Estimates, from a fitted model

Columns: ML-estimated highest phonon frequency [cm^-1]; ML-estimated Hill shear modulus [GPa]
AgSbOF4, 810, 14.0
RbY2Ti2Ge2B, 520, 40.4
AuCr3O8, 930, 37.1
PFeMoO7, 1200, 31.1
TaTlSn3O9, 850, 63
P-1 LiAlAsHO5, 1800, 61
RuHC2, 2300, 68
monoclinic Cu0.93Bi0.07O (C2/c), 590, 42.5
Rb3V3O8, 930, 18.5
CuS4O10, 1200, 14.0
Cs2ZnSi3S8, 640, 11.4
GdPr3(BO3)4, 1300, 55
Hf2CoC3, 820, 140
GdSc3(NO3)4, 1300, 26.1
KAsH3O3F, 2100, 11.2
K2PtAu2, 200, 17.8